Estimates from a network trained on simulations for real and hypothetical materials (not first-principles results).

At the ML-DFT-r2SCAN level, Ag3HfH7 (space group Cm) shows an effective hole mass of 0.9 m0. According to ML-DFT-r2SCAN, LaZn2CdF9 (space group #164) has an effective hole mass of 4 m0. According to ML-DFT-r2SCAN, Rb2Ba3Ca3Zr2O12 (space group #2) has an effective hole mass of 4 m0. At the ML-r2SCAN+rVV10 level, CsGeICl2 (space group Cm) shows an effective hole mass of 0.15 m0. According to ML-DFT-r2SCAN, MgRuO3 (space group #63) has an effective hole mass of 2.8 m0. At the ML-r2SCAN+rVV10 level, Ba8Sb3AsBr4 (space group #194) shows an effective hole mass of 1.8 m0. According to ML-DFT-r2SCAN, CsK2InO3 (space group #12) has an effective hole mass of 9 m0. At the ML-r2SCAN+rVV10 level, C4H4ClCuN2Se (space group #2) shows an effective hole mass of 8 m0. According to ML-r2SCAN+rVV10, Rb2SnSb2Te6 (space group P-3) has an effective hole mass of 1.0 m0. At the ML-DFT-r2SCAN level, ZnMnS2 (space group #147) shows an effective hole mass of 2.1 m0. According to ML-DFT-r2SCAN, K3LiH12Pt2 (space group #225) has an effective hole mass of 2.6 m0. At the ML-r2SCAN+U level, Co2P3O10 (space group P-1) shows an effective hole mass of 13 m0. According to ML-r2SCAN+U, ZnMn2WO6 (space group #146) has an effective hole mass of 4 m0. According to ML-r2SCAN+rVV10, C16H17VO4SBa (space group #146) has an effective hole mass of 16 m0. According to ML-r2SCAN+rVV10, C2H6MgO6 (space group #61) has an effective hole mass of 10 m0. According to ML-r2SCAN+U, BaMnCo2P2O11 (space group #14) has an effective hole mass of 10 m0. At the ML-r2SCAN+U level, Mn4Cr2Cd3PbO18 (space group #2) shows an effective hole mass of 6 m0. According to ML-DFT-r2SCAN, DyHfN2I (space group P3m1) has an effective hole mass of 0.6 m0. At the ML-r2SCAN+rVV10 level, Cu2GeI4 (space group P-3m1) shows an effective hole mass of 1.8 m0. At the ML-r2SCAN+U level, Ba2ScMoO6 (space group #166) shows an effective hole mass of 4 m0. At the ML-r2SCAN+rVV10 level, DyBiSbAsSe6 (space group #11) shows an effective hole mass of 0.7 m0. According to ML-r2SCAN+rVV10, Cs5AsSe4I2 (space group #38) has an effective hole mass of 5 m0. At the ML-r2SCAN+rVV10 level, Rb2Sr3Br8 (space group #12) shows an effective hole mass of 8 m0. At the ML-r2SCAN+rVV10 level, P2TeS8 (space group P21/c) shows an effective hole mass of 2.2 m0. According to ML-r2SCAN+U, La3Ti3O8Se2 (space group #11) has an effective hole mass of 19 m0. According to ML-r2SCAN+rVV10, DyAl3Cl12 (space group P3112) has an effective hole mass of 23 m0. According to ML-r2SCAN+rVV10, Fe2Te16As6H14O19 (space group #12) has an effective hole mass of 9 m0. According to ML-r2SCAN+rVV10, Rb4HgSeCl8 (space group #2) has an effective hole mass of 9 m0. At the ML-DFT-r2SCAN level, Na3(SeO4)F (space group #140) shows an effective hole mass of 6 m0. According to ML-r2SCAN+rVV10, FrAgNpSe3 (space group #63) has an effective hole mass of 1.8 m0. At the ML-DFT-r2SCAN level, Lu3AlW2O12 (space group P21/c) shows an effective hole mass of 5 m0. At the ML-DFT-r2SCAN level, SnCl4·8H2O (space group #15) shows an effective hole mass of 15 m0.